# ML estimates for materials that may not exist (not first-principles results)

## tetragonal W$_{3}$Al$_{4}$Si [P4/mmm]
ML-DFT-r2SCAN results
shear modulus μ: 104 GPa